Estimated by a model fitted to DFT

| crystal | space group | case | method | remark | result |
|---|---|---|---|---|---|
| wurtzite AlN | - | Sr on Al's site next to a vacancy of N | estimated HSE06 | shallow levels aren't counted | ε(0/-1) − E_V 4.63 eV |
| theta-Al2O3 | - | hydrogen atom at an interstitial site beside calcium replacing an aluminum atom | ML-predicted HSE06 | shallow levels aren't counted | (+1/0) level measured from the valence band maximum 0.41 eV |
| 4H-SiC | P63mc | one Cu atom in an interstitial position as a nearest neighbour of one Sc atom in place of a host Si atom | ML-predicted HSE06 | shallow levels aren't counted | transition level above valence band (+1/0) 0.19 eV |
| monoclinic ZrO2 | - | Ti_Zr-Be_i complex | surrogate HSE06 | shallow levels aren't counted | energy of the +3/+2 transition above the valence band top 0.13 eV |